Machine-learning estimates, not calculations

[ML-hybrid DFT (HSE06)] 4H-SiC (space group P6_3mc), germanium-hydrogen pair (Ge_Si–H_i) (remark: shallow levels aren't counted): (+1/−1) defect level below the bottom of the conduction band = 1.29 eV
[ML-predicted hybrid DFT (HSE06)] m-HfO2, barium-copper pair (BaHf–CuHf) (remark: shallow levels aren't counted): (−3/−4) defect level below the bottom of the conduction band = 2.79 eV
[ML-predicted hybrid DFT (HSE06)] 2H-MoS2 (space group P6_3/mmc), carbon-sodium pair (C_S–Na_i) (remark: shallow levels aren't counted): (+1/0) defect level below the bottom of the conduction band = 1.24 eV